(110) K3GaH6 surface (#36) by ML-DFT-r2SCAN -> surface energy per unit area 0.2 J m⁻²
P63/mmc MoSe2(0001) on Fm-3m Cs2TeCl6(110) by ML-r2SCAN+rVV10 with HSE06 band edges -> valence band lineup (film measured from the substrate) 1.6 eV
Pb2ZrHfO6 (P4mm) by ML-DFT-r2SCAN -> average linear thermal expansivity at T = 300 K 5 10⁻⁶/K
Ge5Ir (#65) by ML-DFT-r2SCAN -> unscreened plasma frequency 4.9 eV
amorphous tungsten aluminum lanthanum boron oxide (Al/(W+Al+La+B) = 0.31, La/(W+Al+La+B) = 0.11, B/(W+Al+La+B) = 0.03) by ML-r2SCAN+rVV10 (remark: a learned potential made the glass) -> mass density 5.1 g/cm3
CaAu2Be4Si (#129) by ML-DFT-r2SCAN -> compression modulus 99 GPa
(100) MgAl4PdRh17Pb surface (#6) by ML-DFT-r2SCAN -> E_ads of NH3 (r2SCAN) -1.1 eV
film of NiAs-type RhTe (10-11) on tetragonal Cu2CdSiTe4 (110) by ML-r2SCAN+rVV10 (remark: this method failed a lab check) -> work of separation 0.9 J m⁻²